Compound	Functional	Remark	Unrelaxed work of separation [J/m²]
largely disordered VZr deposited on a-ZrO2, interfacial oxygen 4.5 nm⁻²	ML-r²SCAN	a learned potential made the glass	3.92
Ca3Pt on amorphous SiO2	ML-r²SCAN	a learned potential made the glass	2.49
NbZr on amorphous Al2O3 with 7 O/nm² between them	ML-r²SCAN	a learned potential made the glass	2.47
Ba3Ti deposited on a-HfO2, interfacial oxygen 4.5 nm⁻²	ML-r²SCAN	a learned potential made the glass	2.89
Ta3W deposited on a-Al2O3	ML-r²SCAN	a learned potential made the glass	3.08
PdOs on amorphous HfO2	ML-r²SCAN	a learned potential made the glass	1.31
Tc3W deposited on a-HfO2, interfacial oxygen 2 nm⁻²	ML-r²SCAN	a learned potential made the glass	2.77
crystalline NiN deposited on a-Al2O3, interfacial oxygen 2 nm⁻²	ML-r²SCAN	a learned potential made the glass	1.92
BaNi on amorphous HfSiO4 with 2 O/nm² between them	ML-r²SCAN	a learned potential made the glass	2.02
Ta3Al on amorphous Al2O3	ML-r²SCAN	a learned potential made the glass	2.21
Pb3Ca deposited on a-ZrO2	ML-r²SCAN	a learned potential made the glass	1.54
crystalline NbCoN2 deposited on a-ZrO2	ML-r²SCAN	a learned potential made the glass	2.06